fcc aluminum, Ge in dilute solid solution by ML-r2SCAN => E_sol relative to the pure solute element 0.68 eV